Estimated by a model fitted to DFT

ML-HSE06 run on 4H-SiC in P63mc, In on Si's site next to vanadium (V, which isn't a vacancy) on Si's site finished: binding energy (positive if they attract) (Fermi level at mid-gap) = 0.21 eV
ML-predicted HSE06 run on monoclinic Ga2O3, sodium–nitrogen defect pair (Na_{i}–N_{i}) finished: binding energy (positive if they attract) (N_i(-1) + Na_i(+1) → N_i–Na_i(0)) = 0.92 eV
estimated HSE06 run on α-quartz GeO2 in P3121, N on O's site next to W on Ge's site finished: binding energy (positive if they attract) (N_O(0) + W_Ge(0) → N_O–W_Ge(0)) = 1.77 eV
ML-estimated HSE06 run on theta-Al2O3 in C2/m, rhenium–beryllium defect pair (ReAl–BeAl) finished: binding energy (positive if they attract) (Be_Al(0) + Re_Al(+2) → Be_Al–Re_Al(+2)) = 0.15 eV
ML-HSE06 run on molybdenite (MoS2) in P6_3/mmc, sodium–zinc defect pair (Na_{i}–Zn_{Mo}) finished: binding energy (positive if they attract) (Zn_Mo(-2) + Na_i(+1) → Zn_Mo–Na_i(-1)) = 1.06 eV
ML-predicted HSE06 run on HfZrO4 in Pc, F on O's site next to interstitial Mn, an ordered alloy finished: binding energy (positive if they attract) (F_O(+1) + Mn_i(+2) → F_O–Mn_i(+3)) = -0.27 eV
ML-HSE06 run on α-quartz SiO2, copper–vacancy defect pair (Cu_{i}–V_{Si}) finished: binding energy (positive if they attract) (v_Si(-4) + Cu_i(+1) → v_Si–Cu_i(-3)) = 5.4 eV
ML-predicted HSE06 run on wurtzite AlN, nitrogen–chlorine defect pair (N_{i}–Cl_{N}) finished: binding energy (positive if they attract) (Cl_N(+2) + N_i(0) → Cl_N–N_i(+2)) = -0.42 eV